A fitted model's guesses for known or invented materials:

Within ML-HSE, a native oxygen interstitial (O_i) in CdSi2O5 [Pbam] (remark: further charges may be stable) is found to have an ε(0/-) − Ev of 3.0 eV.
Within ML-r²SCAN with HSE06 band edges, a tin-on-titanium antisite (SnTi) in titanium tin oxide TiSn9O20 [Cmmm] (remark: further charges may be stable) is found to have an ε(0/-) − Ev of 3.6 eV.
S on P's site in SrCaP2 [P-62m] was studied in ML-r²SCAN+rVV10 with HSE06 band edges (remark: further charges may be stable), where its ε(0/-) − Ev equals 0.3 eV.
Within ML-DD-RSH-CAM, a hafnium-for-germanium substitution (HfGe) in ordered GeSe0.75Te0.25 [P-1] (remark: further charges may be stable) is found to have an ε(0/-) − Ev of 1.0 eV.
Ti on Nb's site in Ca2LaNbO6 [R3] was studied in ML-r²SCAN with HSE06 band edges (remark: further charges may be stable), where its ε(0/-) − Ev equals 1.2 eV.
Within ML-HSE, a magnesium-for-scandium substitution (MgSc) in ordered Sc0.25Al0.75N [Cm] (remark: further charges may be stable) is found to have an ε(0/-) − Ev of 0.9 eV.
Within ML-r²SCAN with HSE06 band edges, a magnesium-for-yttrium substitution (MgY) in YCuOSe [P4/nmm] (remark: further charges may be stable) is found to have an ε(0/-) − Ev of 0.0 eV.
Within ML-HSE, Hf on Y's site in KY3F10 [Fm-3m] (remark: further charges may be stable) is found to have an ε(0/-) − Ev of 8.5 eV.
B on Sn's site in Lu2Sn2O7 [C2/m] was studied in ML-HSE (remark: further charges may be stable), where its ε(0/-) − Ev equals 1.5 eV.
Within ML-HSE, Li on Zn's site in CdZn3S4 [P-43m] (remark: further charges may be stable) is found to have an ε(0/-) − Ev of 0.2 eV.
Within ML-r²SCAN+rVV10 with HSE06 band edges, nitrogen on a lattice site (NTe) in Te [P3121] (remark: further charges may be stable) is found to have an ε(0/-) − Ev of 0.0 eV.
Within ML-HSE, Mn on V's site in Sr2BiV3O11 [P-1] (remark: further charges may be stable) is found to have an ε(0/-) − Ev of 2.4 eV.
Within ML-HSE, a selenium monovacancy (VSe) in sodium calcium aluminum selenide NaCa2AlSe4 [I-42m] (remark: further charges may be stable) is found to have an ε(0/-) − Ev of 3.4 eV.
Within ML-r²SCAN with HSE06 band edges, a nitrogen-for-oxygen substitution (NO) in barium zinc oxide BaZn2O3 [Immm] (remark: further charges may be stable) is found to have an ε(0/-) − Ev of 1.3 eV.
A magnesium-for-gallium substitution (MgGa) in gallium antimonide GaSb [P63mc] was studied in ML-HSE (remark: further charges may be stable), where its ε(0/-) − Ev equals 0.0 eV.
Mg on Ga's site in Ga2SbAs [I-42d] was studied in ML-HSE (remark: further charges may be stable), where its ε(0/-) − Ev equals 0.0 eV.